Machine-learning estimates (not first-principles results).

ML-r2SCAN+rVV10 predicts that a (100)-oriented LiGdI4 surface [P21/c, no. 14] has a surface energy of 0.14 J/m2.